Li2MgSiSe3S (Cm, #8); ML-r²SCAN; conduction-band effective mass: 0.46 m_0